# Properties predicted by machine learning

Ba2 Co4 Ge4 Mg1 in P4/n, No. 85, vacancy-mediated barium self-diffusion, path: the easiest by ML-r2SCAN on a learned potential's paths => migration energy barrier 0.97 eV